Neural-network predictions for real and hypothetical materials (not calculations).

Q: What does ML-r2SCAN on a learned potential's paths give for P migration by the vacancy mechanism in Na2YbP2O7 [P-1] (charge: 2, path: the easiest)?
A: The E$_m$ is 1.9 eV.

Task: estimate the ML-r2SCAN+rVV10 result for RbCeZnSe$_3$ [Pna2$_1$, orthorhombic].
Answer: electron effective mass m* 27 m_0

Q: What does an ML model of the study of a defect (r2SCAN, against HSE06's band edges, with one trapped carrier's self-interaction removed) give for an Au interstitial (Au$_\text{i}$) in Ag$_4$CdGe$_2$S$_7$ [Cc, monoclinic] (remark: further charges may be stable)?
A: The E$_{form}$ (mid-gap Fermi level, growth conditions favoring the defect) is 1.0 eV.

Task: estimate the ML-DFT-r2SCAN result for La and Ni on each other's sites in LaNiP [P63/mmc] (charge: 0).
Answer: energy required to interchange two atoms on nearby lattice sites 5.9 eV

Task: estimate the ML-DFT-r2SCAN result for Ti12In2Sn2C3N6 [P4mm].
Answer: E$_f$ -1.3 eV atom⁻¹

Q: What does ML-r2SCAN+rVV10 with HSE06 band edges give for Pm-3m LaB6(111) on R3m MoS2(0001) (remark: this method failed a lab check)?
A: The Schottky barrier Φ$_n$ is 0.3 eV.

Task: estimate the ML-r2SCAN+rVV10 result for LaGaO$_3$(010) covered by Pt$_3$Sn(111) (remark: this method failed a lab check).
Answer: work of separation 1.9 J m-2

Task: estimate the ML-DFT-r2SCAN result for crystalline Ta$_3$TiN$_4$ on top of a-Al$_2$O$_3$, with 4.5 interfacial O atoms per nm² (remark: a learned potential made the glass).
Answer: unrelaxed work of separation 4.0 J m-2

Q: What does ML-r2SCAN+rVV10 with HSE06 band edges give for a Te antisite on the Hg site (Te$_\text{Hg}$) in HgCd$_7$Te$_8$ [F$\bar{4}$3m, cubic] (in the growth that favours it most) (remark: further charges may be stable)?
A: The midgap formation energy is 1.4 eV.

Task: estimate the ML-r2SCAN+rVV10 with HSE06 band edges result for In-site Hf (Hf$_\text{In}$) in CdIn$_2$GeAs$_4$ [I$\bar{4}$2m, tetragonal] (in the growth that favours it most) (remark: further charges may be stable).
Answer: midgap formation energy 1.4 eV

Q: What does ML-DFT-r2SCAN give for amorphous Co47Y36Fe17 (remark: a learned potential made the glass; the modulus is about 15% above a fully relaxed glass's)?
A: The modulus of elasticity is 68 GPa.

Task: estimate the ML-r2SCAN with HSE06 band edges result for C on O's site in CaSi2O5 [P-1] (remark: further charges may be stable).
Answer: (0/-1) acceptor level above the valence band 3.4 eV

Q: What does ML-HSE06 with spin–orbit coupling give for the In$_{0.25}$Al$_{0.125}$Ga$_{0.625}$As–GaSb heterointerface, strained to GaSb (001) (remark: this method failed a lab check)?
A: The ΔE$_v$ (first layer relative to the second layer) is -0.4 eV.

Q: What does ML-r2SCAN+rVV10 with HSE06 band edges give for the La$_2$BiO$_2$(103)/ThCu$_2$P$_2$(0001) interface (remark: this method failed a lab check)?
A: The Schottky barrier Φ$_n$ is -0.1 eV.

Task: estimate the ML-r2SCAN with HSE06's shift result for amorphous Hf44Nb26La24Ti6 oxide (remark: a learned potential made the glass; this method failed a lab check).
Answer: predicted optical band gap (Tauc) 4.5 eV

Q: What does ML-DFT-r2SCAN give for the CaThB$_2$N$_4$(11$\bar{2}$3) surface [R32, rhombohedral]?
A: The E$_{vac}$ − E$_{VBM}$ is 3.8 eV.

Task: estimate the ML-r2SCAN+rVV10 with HSE06 band edges result for Mg-site Be (Be$_\text{Mg}$) in MgCdTe$_2$ [R3m, rhombohedral] (remark: further charges may be stable).
Answer: (0/-1) acceptor level above the valence band 2.5 eV

Task: estimate the ML-DFT-r2SCAN result for NiPtSi [F$\bar{4}$3m, cubic].
Answer: predicted band-gap energy 0.0 eV

Task: estimate the ML-r2SCAN+rVV10 result for Sb(0001) on Na2O(111) (antifluorite structure) (remark: this method failed a lab check).
Answer: work of separation 0.3 J m-2

Task: estimate the ML-r2SCAN+U result for a neutral O-site vacancy (V$_\text{O}$) in CaMnHfO$_4$ [Pmc2$_1$, orthorhombic] (O-rich).
Answer: formation energy E$_f$ 6.4 eV

Q: What does ML-r2SCAN with HSE06 band edges give for Zn-site Nd (Nd$_\text{Zn}$) in Zn$_4$BeS$_5$ [I$\bar{4}$m2, tetragonal] (remark: further charges may be stable; 4f levels left out)?
A: The (0/-1) acceptor level above the valence band is 3.5 eV.

Task: estimate the ML-DFT-r2SCAN result for CaRu$_3$B$_2$ [P6/mmm, hexagonal].
Answer: E$_f$ -0.3 eV atom⁻¹

Q: What does ML-r2SCAN+rVV10 give for LaAl$_4$N$_8$ [P$\bar{1}$, triclinic]?
A: The bulk modulus K is 130 GPa.

Task: estimate the ML-r2SCAN+rVV10 result for ScAs(100)/cubic C(100) (remark: this method failed a lab check).
Answer: work of separation 2.3 J m-2